Rough figures, taken from calculations and perturbed at random

Task: estimate the approximate DFT-HSE06 result for La on Hf's site next to interstitial F in monoclinic HfO2 (space group P21/c) (remark: the host may rearrange around La_Hf–F_i(0); the host may rearrange around F_i(0); F_i can rearrange into a lower defect).
Answer: binding energy E_b (La_Hf⁰ + Fᵢ⁰ -> (La_Hf–Fᵢ)⁰, positive means attraction) 2.26 eV

Q: What does approximate DFT-HSE06 give for a substitutional germanium atom complexed with chlorine at an interstitial site in c-Si?
A: The E(0/+) - E_VBM is 1.57 eV.

Task: estimate the approximate DFT-HSE06 result for C on O's site next to F on O's site in alpha-Al2O3 (space group R-3c).
Answer: E(+/2+) - E_VBM 2.51 eV

Task: estimate the approximate DFT-HSE06 result for Al on Si's site next to B on Si's site in 3C-SiC (space group F-43m).
Answer: binding energy E_b (Al_Si⁻ + B_Si⁻ -> (Al_Si–B_Si)²⁻, positive means attraction) -0.27 eV